Every entry in this file is a machine-learned estimate of what the listed functional would return, not a calculated or measured result. Some random noise has been added.

Going by ML-DFT-r2SCAN, the relaxed work of separation (impurity left on the energetically preferred surface) for an interface holding 9.0 chlorine atoms per square nanometre between nickel (111) and ruthenium dioxide (100) (remark: not checked against measurements) should be 0.1 J m-2.
For an extra ruthenium atom between lattice sites at the interface that silicon (100) forms with a-Zr0.6Tm0.4O1.54N0.17 (remark: an idealized interface; a learned potential made the glass), the ML-DFT-r2SCAN segregation energy (dopant energy at the best interface site minus that inside the semiconductor) is -1.2 eV.
As for an interface between a-Ta0.9Nb0.1O2.5 and silicon (100) containing one scandium atom in an interstitial position (remark: an idealized interface; a learned potential made the glass), the segregation energy (best interface site versus semiconductor bulk, negative values favour pile-up) with ML-DFT-r2SCAN comes out at -3.8 eV.
The predicted bulk-to-interface transfer energy (dopant energy at the best interface site minus that in the semiconductor) for an extra hafnium atom between lattice sites at the plane of contact between La3Se4 and germanium (100) (remark: an idealized interface), using ML-DFT-r2SCAN, is about -1.7 eV.
If you need the binding energy E_b (neutral pair from neutral constituents, > 0 is attractive) for Liᵢ-Zrᵢ in Ge (germanium), ML-DFT-HSE06 gives 0.9 eV.
For the Ta_Ge–Ag_i complex in Ge, we find the ML-DFT-HSE06 E_b (> 0 is attractive) for neutral pair from neutral constituents to be 0.6 eV.
Note that the ML-r2SCAN+rVV10 impurity-modified work of separation for the indium (101)/zinc oxide (11-20) boundary decorated with 6.9e14 sulfur atoms per square centimetre (remark: this method failed a lab check: a work of adhesion's change between two substrates) is 1.09 J m-2.
